Surrogate-model predictions for real and hypothetical materials (not calculations)

Fd-3m La2Zr2O7(110) on P42/mnm SnO2(110)
functional: ML-r2SCAN+rVV10
remark: this method failed a lab check
W_sep: 1.17 J/m²

orthorhombic ZrPt in Cmcm, (131) facet
functional: ML-DFT-r2SCAN
surface energy per unit area: 1.84 J/m²